Estimates, from a fitted model

# ML-estimated enthalpy of formation [eV atom⁻¹]
In4Ce: -0.42
SmS3Rh: -1.43
CsCo0.2Sn0.8F3: -2.65
RhLuS3: -1.36
NiGd2O4: -3.02
Sr2CoSO6 [I4/m]: -2.40
Cl6I4PbRb2Sn2: -1.19
NiTi2O5: -2.77